Surrogate-model predictions

{"formula": "h-BN", "sg": "P63/mmc, no. 194", "case": "Al_B–Li_i complex", "xc": "surrogate HSE", "binding energy of the complex (energy cost of separating the pair) for neutral defects [eV]": 1.7}
{"formula": "hexagonal La2O3", "sg": "P-3m1, no. 164", "case": "Nb_La–Fe_i complex", "xc": "ML-predicted HSE", "binding energy of the complex (energy cost of separating the pair) for Nb_La⁻² + Fe_i⁰ ⇌ (Nb_La–Fe_i)⁻² [eV]": 1.04}
{"formula": "HfO2", "sg": "Pca21, no. 29", "case": "V_Hf–Li_i complex", "xc": "surrogate HSE", "binding energy of the complex (energy cost of separating the pair) for V_Hf⁻² + Li_i⁺¹ ⇌ (V_Hf–Li_i)⁻¹ [eV]": 2.46}
{"formula": "w-AlN", "case": "Mn_Al–Na_Al complex", "xc": "ML-estimated HSE", "binding energy of the complex (energy cost of separating the pair) for Mn_Al⁰ + Na_Al⁻² ⇌ (Mn_Al–Na_Al)⁻² [eV]": 0.4}
{"formula": "β-Si3N4", "sg": "P63/m", "case": "In on Si's site next to Ta on Si's site", "xc": "surrogate HSE", "binding energy of the complex (energy cost of separating the pair) for In_Si⁻¹ + Ta_Si⁺¹ ⇌ (In_Si–Ta_Si)⁰ [eV]": 0.64}
{"formula": "zinc blende InP", "sg": "F-43m, no. 216", "case": "Ga_P–Mg_In complex", "xc": "ML-HSE", "binding energy of the complex (energy cost of separating the pair) for Ga_P⁻¹ + Mg_In⁻¹ ⇌ (Ga_P–Mg_In)⁻² [eV]": -0.27}
{"formula": "zinc blende GaSb", "sg": "F-43m, no. 216", "case": "S_Sb–Y_Ga complex", "xc": "ML-HSE", "binding energy of the complex (energy cost of separating the pair) for S_Sb⁺¹ + Y_Ga⁰ ⇌ (S_Sb–Y_Ga)⁺¹ [eV]": 0.55}
{"formula": "wurtzite ZnO", "case": "Zr_Zn–F_i complex", "xc": "ML-predicted HSE", "binding energy of the complex (energy cost of separating the pair) for Fermi level at the conduction band minimum [eV]": 1.27}
{"formula": "monoclinic ZrO2", "sg": "P21/c, no. 14", "case": "Cr_i–F_i complex", "xc": "ML-predicted HSE", "binding energy of the complex (energy cost of separating the pair) for Fermi level at the host's own trapped hole's level [eV]": 0}
{"formula": "ordered Hf0.5Zr0.5O2", "sg": "Pc, no. 7", "case": "Sr_Zr–Cu_i complex, modeled as an ordered alloy", "xc": "ML-HSE", "binding energy of the complex (energy cost of separating the pair) for neutral defects [eV]": 5.77}
{"formula": "rhombohedral perovskite LaAlO3", "case": "Mn_La–Sr_Al complex", "xc": "surrogate HSE", "binding energy of the complex (energy cost of separating the pair) for neutral defects [eV]": 1.5}
{"formula": "rutile SnO2", "sg": "P42/mnm", "case": "S on O's site next to a vacancy of Sn", "xc": "ML-HSE", "binding energy of the complex (energy cost of separating the pair) for S_O⁺⁴ + V_Sn⁰ ⇌ (S_O–V_Sn)⁺⁴ [eV]": 6.85}
{"formula": "α-quartz SiO2", "sg": "P3221, no. 154", "case": "Nb_Si–Na_i complex", "xc": "surrogate HSE", "binding energy of the complex (energy cost of separating the pair) for neutral defects [eV]": 2.95}
{"formula": "2H-WSe2", "case": "As_Se–P_Se complex", "xc": "ML-predicted HSE", "binding energy of the complex (energy cost of separating the pair) for Fermi level in the middle of the gap [eV]": -0.27}
{"formula": "cubic CaF2", "case": "Mn_Ca–K_i complex", "xc": "ML-estimated HSE", "binding energy of the complex (energy cost of separating the pair) for Fermi level in the middle of the gap [eV]": 0.34}
{"formula": "wurtzite GaN", "case": "Li_Ga–Ni_i complex", "xc": "ML-predicted HSE", "binding energy of the complex (energy cost of separating the pair) for Li_Ga⁻² + Ni_i⁰ ⇌ (Li_Ga–Ni_i)⁻² [eV]": 0.99}
{"formula": "2H-MoS2", "sg": "P63/mmc", "case": "P on Mo's site next to Se on S's site", "xc": "estimated HSE", "binding energy of the complex (energy cost of separating the pair) for neutral defects [eV]": 0.01}
{"formula": "diamond cubic Si", "sg": "Fd-3m, no. 227", "case": "Pd_Si–Sr_Si complex", "xc": "ML-estimated HSE", "binding energy of the complex (energy cost of separating the pair) for Pd_Si⁰ + Sr_Si⁰ ⇌ (Pd_Si–Sr_Si)⁰ [eV]": 1.8}
{"formula": "zinc-blende SiGe", "sg": "F-43m", "case": "N on Ge's site next to a vacancy of Si, an ordered alloy", "xc": "estimated HSE", "binding energy of the complex (energy cost of separating the pair) for neutral defects [eV]": 1.7}
{"formula": "4H-SiC", "sg": "P63mc", "case": "S on C's site next to W on Si's site", "xc": "ML-HSE", "binding energy of the complex (energy cost of separating the pair) for Fermi level in the middle of the gap [eV]": 0.46}
{"formula": "α-SnO", "case": "B_Sn–Ba_Sn complex", "xc": "ML-predicted HSE", "binding energy of the complex (energy cost of separating the pair) for neutral defects [eV]": 0.48}
{"formula": "C", "sg": "Fd-3m, no. 227", "case": "Bi_C–Sb_C complex", "xc": "ML-HSE", "binding energy of the complex (energy cost of separating the pair) for Bi_C⁰ + Sb_C⁺¹ ⇌ (Bi_C–Sb_C)⁺¹ [eV]": -1.38}
{"formula": "tetragonal SrTiO3", "sg": "I4/mcm", "case": "Mo on Sr's site next to Te on O's site", "xc": "ML-HSE", "binding energy of the complex (energy cost of separating the pair) for Mo_Sr⁺² + Te_O⁰ ⇌ (Mo_Sr–Te_O)⁺² [eV]": 0.56}
{"formula": "diamond-cubic Ge", "sg": "Fd-3m, no. 227", "case": "As_Ge–Ni_i complex", "xc": "estimated HSE", "binding energy of the complex (energy cost of separating the pair) for As_Ge⁺¹ + Ni_i⁰ ⇌ (As_Ge–Ni_i)⁺¹ [eV]": -0.01}
{"formula": "cubic Y2O3", "sg": "Ia-3, no. 206", "case": "Ba_Y–Li_Y complex", "xc": "ML-estimated HSE", "binding energy of the complex (energy cost of separating the pair) for Ba_Y⁻¹ + Li_Y⁻¹ ⇌ (Ba_Y–Li_Y)⁻² [eV]": 0.54}
{"formula": "θ-Al2O3", "sg": "C2/m, no. 12", "case": "Be_Al–C_i complex", "xc": "ML-HSE", "binding energy of the complex (energy cost of separating the pair) for Be_Al⁻¹ + C_i⁺¹ ⇌ (Be_Al–C_i)⁰ [eV]": 1.44}
{"formula": "sinoite (Si2N2O)", "case": "Cr_i–H_i complex", "xc": "ML-estimated HSE", "binding energy of the complex (energy cost of separating the pair) for neutral defects [eV]": 2.57}
{"formula": "InGaZnO4", "sg": "P2/m, no. 10", "case": "Ca_In–Ge_Zn complex, modeled as an ordered alloy", "xc": "estimated HSE", "binding energy of the complex (energy cost of separating the pair) for Ca_In⁻¹ + Ge_Zn⁺² ⇌ (Ca_In–Ge_Zn)⁺¹ [eV]": 0.67}
{"formula": "zinc-blende GaAs", "sg": "F-43m", "case": "Ca on Ga's site next to Cu on Ga's site", "xc": "ML-estimated HSE", "binding energy of the complex (energy cost of separating the pair) for Ca_Ga⁻¹ + Cu_Ga⁰ + h⁺ ⇌ (Ca_Ga–Cu_Ga)⁰ [eV]": 0.26}
{"formula": "rutile GeO2", "sg": "P42/mnm", "case": "As on Ge's site next to interstitial Ni", "xc": "estimated HSE", "binding energy of the complex (energy cost of separating the pair) for As_Ge⁺¹ + Ni_i⁰ ⇌ (As_Ge–Ni_i)⁺¹ [eV]": 0.31}
{"formula": "bixbyite In2O3", "sg": "Ia-3, no. 206", "case": "Nb_In–Sn_In complex", "xc": "ML-predicted HSE", "binding energy of the complex (energy cost of separating the pair) for Fermi level at the host's own trapped hole's level [eV]": -0.63}
{"formula": "cubic AlAs", "case": "Fe_Al–V_Al complex", "xc": "ML-HSE", "binding energy of the complex (energy cost of separating the pair) for Fe_Al⁰ + V_Al⁻¹ ⇌ (Fe_Al–V_Al)⁻¹ [eV]": 0.32}